Estimated by a model fitted to DFT

According to surrogate r²SCAN+rVV10, P-3m1 MgBe2N2(0001) on P63/mmc ScAl3C3(0001) has a separation work of 0.9 J m⁻².